A fitted model's guesses for possibly hypothetical materials (not first-principles results).

ML-r²SCAN run on ordered W0.8125Mo0.1875 in Amm2, orthorhombic, (111)-oriented surface finished: surface energy = 3.6 J/m²